Estimates, from a fitted model

ML-estimated Debye temperature [K]
V₂Sc, 276
AuGeCu, 220
TePd3, 186
BiPZr₂, 302
C14 Ru₂Y, 264
Rh₂BaTe₂, 189
Mg₀.₁₅Mn₀.₈₅P (Pnma, orthorhombic), 554
SrBa₂As₂, 181
RuCa₂S₄, 303
Rh₃Yb₂S₂, 268
SrB₃Rh, 522
Co₂NdB₂C, 477
LaSi12Ru4, 553
ZrAs₃Cu, 293
Pd₇Al₁₆Sm₆, 351
Li4Zr5O12, 571
Sc4Ni13C4, 363
CoTiN, 679
Mg₂.₉₉Y₀.₀₁Sb₀.₇Au₁.₃, 239
AuSmNaS₄, 208
Mn₀.₃₈Pt₃.₆₂ (Pm3̄m, cubic), 252
Ba0.85Sr0.15Si2, 304
Ag₂MgH₄, 294
Cu₂BaO₃, 315